Calculated results with some random noise added

[approximate HSE06 hybrid DFT] α-germanium, defect pair of a substitutional S impurity and a substitutional Si impurity: binding energy (positive if they attract) (between neutral defects) = 0.04 eV
[approximate HSE06 hybrid DFT] zincblende aluminium arsenide, defect pair of a missing Al atom and a H interstitial defect (remark: v_Al–H_i can rearrange into a lower defect): transition level below conduction band (+1/0) = 2.06 eV
[approximate HSE06 hybrid DFT] indium gallium zinc oxide (space group No. 10), defect pair of a Mg atom occupying a Zn lattice site and a native O interstitial, atomically ordered alloy: binding energy (positive if they attract) (Fermi level at mid-gap) = 0.01 eV
[approximate HSE06 hybrid DFT] m-hafnium(IV) oxide, defect pair of a Mg atom occupying a Hf lattice site and a Si atom occupying a Hf lattice site (remark: some electrons of Mg_Hf–Si_Hf(-3) may be the host's own; some electrons of Mg_Hf–Si_Hf(-4) may be the host's own; Mg_Hf–Si_Hf(-4) may not be converged): transition level below conduction band (-3/-4) = 0.11 eV
[approximate HSE06 hybrid DFT] alpha-Al2O3 (space group R-3c), Ca on Al's site next to Ga on Al's site: binding energy (positive if they attract) (Ca_Al(+1) + Ga_Al(0) → Ca_Al–Ga_Al(+1)) = 0.21 eV
[approximate r2SCAN meta-GGA] disilicon dinitride oxide (space group No. 36), diffusion of interstitial In, orthorhombic, charge state +1: migration barrier (along [0 0 1]) = 1.05 eV
[approximate r2SCAN meta-GGA] ZnS (space group F-43m), Br migration by the interstitial mechanism, zinc-blende, charge +1: migration barrier (in all three dimensions) = 0.7 eV
[approximate HSE06 hybrid DFT] beta-gallium sesquioxide, defect pair of a Li atom occupying a Ga lattice site and a Li atom occupying a Ga lattice site: binding energy (positive if they attract) (Fermi level at mid-gap) = -0.37 eV
[approximate HSE06 hybrid DFT] 4H-SiC (space group P63mc), Cl on C's site next to interstitial F: binding energy (positive if they attract) (Fermi level at the valence band's top) = 0.24 eV
[approximate HSE06 hybrid DFT] zinc-blende SiGe (space group F-43m), Ga on Si's site next to interstitial H, an ordered alloy: binding energy (positive if they attract) (Fermi level at mid-gap) = 0.71 eV
[approximate r2SCAN meta-GGA] yttrium(III) fluoride (space group No. 62), diffusion of interstitial La, orthorhombic, charge state +3 (remark: In r2SCAN a form with the displaced host atom further from the guest, or the host further rearranged, lies up to 0.4 eV below the lowest compact form): migration barrier (within the (1 0 0) plane) = 1.57 eV
[approximate HSE06 hybrid DFT] zincblende gallium monoarsenide (space group No. 216), defect pair of a B atom occupying a Ga lattice site and a Li interstitial defect: binding energy (positive if they attract) (Fermi level at mid-gap) = 0.15 eV
[approximate r2SCAN meta-GGA] YOF (space group R-3m), Sn migration by the vacancy mechanism, rhombohedral, on Y's site, paired with a vacancy of Y, charge -2: migration barrier (within the (0 0 1) plane) = 3.62 eV
[approximate HSE06 hybrid DFT] zincblende indium monophosphide, defect pair of a missing In atom and a missing P atom: transition level above valence band (+1/0) = 0.12 eV
[approximate HSE06 hybrid DFT] HfSiO4 (space group I41/amd), F on O's site next to N on O's site: binding energy (positive if they attract) (Fermi level at mid-gap) = 0.48 eV
[approximate HSE06 hybrid DFT] 2H-tungsten(IV) sulfide, defect pair of a C atom occupying a S lattice site and an O atom occupying a S lattice site (remark: C_S–O_S(0) has its parts in two layers): binding energy (positive if they attract) (C_S(0) + O_S(0) → C_S–O_S(0)) = -0.11 eV
[approximate HSE06 hybrid DFT] zincblende gallium monophosphide (space group No. 216), defect pair of a Cd atom occupying a Ga lattice site and a Zn atom occupying a Ga lattice site: binding energy (positive if they attract) (Cd_Ga(-1) + Zn_Ga(-1) + h⁺ → Cd_Ga–Zn_Ga(-1)) = -0.02 eV
[approximate HSE06 hybrid DFT] hexagonal La2O3 (space group P-3m1), N on O's site next to a vacancy of O (remark: a level of N_O–v_O may be missing): transition level below conduction band (-2/-3) = -0.26 eV
[approximate HSE06 hybrid DFT] 2H-moly disulfide, defect pair of a missing Mo atom and a missing Mo atom (remark: v_Mo–v_Mo(-1) can rearrange into a lower defect; v_Mo–v_Mo can rearrange into a lower defect; the host may rearrange around v_Mo–v_Mo(-1)): transition level above valence band (0/-1) = -0.27 eV
[approximate HSE06 hybrid DFT] wurtzite AlN (space group P63mc), Ge on Al's site next to a vacancy of Al: transition level below conduction band (0/-1) = 3.52 eV
[approximate r2SCAN meta-GGA] LiTaO3 (space group R3c), Mn migration by the interstitial mechanism, rhombohedral, charge +2, unpaired electrons: 5: migration barrier (in all three dimensions) = 2.49 eV
[approximate HSE06 hybrid DFT] beta-trisilicon tetranitride, defect pair of a Hf atom occupying a Si lattice site and a missing Si atom (remark: the host may rearrange around Hf_Si–v_Si(-2); Hf_Si–v_Si(-4) may not be converged; Hf_Si–v_Si can rearrange into a lower defect): transition level below conduction band (-2/-4) = 3.04 eV
[approximate HSE06 hybrid DFT] rutile TiO2 (space group P42/mnm), Al on Ti's site next to interstitial H (remark: sensitive to the host's soft mode): binding energy (positive if they attract) (Al_Ti(-1) + H_i(+1) → Al_Ti–H_i(0)) = -0.04 eV
[approximate HSE06 hybrid DFT] magnesium monoxide (space group No. 225), defect pair of a Li atom occupying a Mg lattice site and a missing Mg atom: transition level below conduction band (-1/-2) = 4.73 eV
[approximate HSE06 hybrid DFT] alpha-SnO (space group P4/nmm), In on Sn's site next to Na on Sn's site: binding energy (positive if they attract) (between neutral defects) = 0.24 eV
[approximate HSE06 hybrid DFT] zincblende boron nitride, defect pair of a C atom occupying a B lattice site and a Si atom occupying a B lattice site: binding energy (positive if they attract) (Fermi level at the conduction band's bottom) = 1.88 eV
[approximate HSE06 hybrid DFT] wurtzite gallium mononitride, defect pair of an As atom occupying a N lattice site and a Ca atom occupying a Ga lattice site (remark: As_N–Ca_Ga can rearrange into a lower defect): transition level above valence band (0/-1) = 1.38 eV
[approximate HSE06 hybrid DFT] cubic diamond (carbon), defect pair of a substitutional N impurity and a substitutional N impurity: binding energy (positive if they attract) (N_C(0) + N_C(+1) → N_C–N_C(+1)) = 1.96 eV
[approximate HSE06 hybrid DFT] tetragonal strontium titanium trioxide, defect pair of a Na atom occupying a Sr lattice site and a Sc atom occupying a Ti lattice site (remark: sensitive to the host's soft mode; the perfect host can distort, which the reference lacks; the host may rearrange around Na_Sr–Sc_Ti(0)): binding energy (positive if they attract) (between neutral defects) = 0.23 eV
[approximate HSE06 hybrid DFT] monoclinic zirconium(IV) oxide, defect pair of an Al atom occupying a Zr lattice site and a Ta atom occupying a Zr lattice site: binding energy (positive if they attract) (Al_Zr(0) + Ta_Zr(+1) → Al_Zr–Ta_Zr(+1)) = 0.02 eV
[approximate r2SCAN meta-GGA] zinc monoxide (space group No. 186), diffusion of interstitial Zr, wurtzite, charge state +4 (remark: In r2SCAN another form that isn't compact lies up to 0.4 eV below the one that the barrier counts from): migration barrier (within the (0 0 1) plane) = 1.04 eV
[approximate HSE06 hybrid DFT] rhombohedral lanthanum aluminium oxide, defect pair of a N atom occupying an O lattice site and a missing O atom: transition level above valence band (+2/+1) = 1.89 eV